| Compound | Space group | Functional | G-modulus [GPa] |
|---|---|---|---|
| tetragonal RhEr2Pt4Cu | P4mm, #99 | ML-DFT-r2SCAN | 66 |